Properties predicted by machine learning for possibly hypothetical materials (not first-principles results)

compound  method  remark  density [g/cm³]
B17.9Al15.2Si10.5O28.2N28.2 glass  ML-r2SCAN+rVV10  a learned potential made the glass  2.6